Compound; Space group; Theory; Remark; Estimated band gap [eV]
ORb2Sb2Sc2; I4/mmm; ML-HSE06 hybrid DFT; -; 0.1
Cs3InV2O8; P-3m1; ML-HSE06 hybrid DFT; -; 5.1
BaCaCsH3S; P4/nmm; ML-HSEsol; -; 3.5
As5Mo3O19Rb2; P21/m; ML-HSE06 hybrid DFT; -; 1.9
KScCr2O8; P-3m1; ML-HSE06 hybrid DFT; -; 3.7
AuCrTe6; I-4; ML-HSE06 hybrid DFT; -; 0.0
NaLu3MnI12; P6322; ML-GW (G0W0@r2SCAN); -; 4.4
BeRbTe3Y; Cmcm; ML-DD-r2SCANH with spin-orbit coupling; -; 2.3
F6NaVZn; P-31c; ML-HSE06 hybrid DFT; -; 3.7
Cl6RbThTl; P-31c; ML-HSE06 hybrid DFT; -; 5.6
CS2; Cmce; ML-HSE06+D3; -; 3.9
AlLaS6Te; P-31c; ML-HSE06 hybrid DFT; -; 1.7
Cr2O2(TeO3); P-1; ML-HSE06 hybrid DFT; -; 2.6
Na2O8P2Sn; P-3; ML-HSE06 hybrid DFT; -; 5.8
AlLiSe2; Cmc21; ML-HSE06 hybrid DFT; -; 3.7
Fr2H3Li; Cmcm; ML-HSE06 hybrid DFT; -; 3.6
HoNaS2; R-3m; ML-HSE06 hybrid DFT; 4f levels left out; 3.2
LaH(CN2); Pnma; ML-HSE06 hybrid DFT; -; 4.3
EuAg2GeSe4; P-1; ML-HSE06 hybrid DFT; -; 1.0
As2CaO10V2; C2/m; ML-HSE06 hybrid DFT; -; 3.3
C14H10N2O5Zn; P2/c; ML-HSE06 hybrid DFT; -; 3.8
LiO8S2Sb; Pc; ML-HSE06 hybrid DFT; -; 5.8
Bi2Br3Cs3I6; P-3m1; ML-HSE06 hybrid DFT; -; 2.5
S3Sc4Sn; I4/mmm; ML-HSE06 hybrid DFT; -; 0.0
BeK2S2; Ibam; ML-HSE06 hybrid DFT; -; 4.5
LaO6ScTe; P-31c; ML-HSE06 hybrid DFT; -; 5.3
InN3Sc2; C2/m; ML-HSEsol; -; 2.2
C16H24I2N4Se2S2; P-1; ML-HSE06 hybrid DFT; -; 3.1
Na2LaScS4; P2/m; ML-HSE06 hybrid DFT; -; 2.8
O8TeV2; C2/m; ML-HSE06 hybrid DFT; -; 2.9
As4Pd2Rh2Sr3; P-3m1; ML-HSE06 hybrid DFT; -; 0.0
As2F2MgMnO8V; P-1; ML-HSE06 hybrid DFT; -; 2.4